Machine-learning estimates, not calculations

## gallium antimonide, (Br_Sb + Naᵢ) complex
ML-estimated HSE06 results
remark: shallow levels aren't counted
E_CBM - E(+2/+3): 0.64 eV

## alpha-stannous oxide (P4/nmm, no. 129), (Fe_Sn + Mnᵢ) complex
ML-estimated HSE06 results
remark: shallow levels aren't counted
E_CBM - E(+2/+3): 0.48 eV

## monoclinic hafnia (P2₁/c, no. 14), (Re_Hf + Cuᵢ) complex
estimated HSE06 results
complex binding energy (positive = bound) for Re_Hf (q = -1) + Cuᵢ (q = +1) -> (Re_Hf–Cuᵢ) (q = 0): 1.06 eV

## gallium(III) arsenide, (V_As + Naᵢ) complex
surrogate HSE06 results
complex binding energy (positive = bound) for V_As (q = -1) + Naᵢ (q = +1) + e⁻ -> (V_As–Naᵢ) (q = -1): 0.94 eV

## silicon, (Pd_Si + Sn_Si) complex
ML-predicted HSE06 results
complex binding energy (positive = bound) for Pd_Si (q = 0) + Sn_Si (q = 0) -> (Pd_Si–Sn_Si) (q = 0): 0.24 eV

## bromellite (beryllia), (Ga_Be + I_O) complex
ML-estimated HSE06 results
remark: shallow levels aren't counted
E(−2/0) - E_VBM: 8.03 eV

## zinc-blende CdTe (F-43m), B on Cd's site next to Y on Cd's site
surrogate HSE06 results
complex binding energy (positive = bound) for B_Cd (q = +1) + Y_Cd (q = +1) -> (B_Cd–Y_Cd) (q = +2): -0.14 eV

## zinc-blende SiGe, (S_Si + Sb_Ge) complex, an ordered alloy
ML-estimated HSE06 results
complex binding energy (positive = bound) for neutral pair from neutral constituents: 0.8 eV